a CaTiO3/SrHfO3 heterostructure, strained to BaTiO3 (001) was studied in an ML model of a dielectric-dependent hybrid + SOC (remark: this method failed a lab check), where its valence band lineup (CaTiO3 measured from SrHfO3) equals 0.67 eV.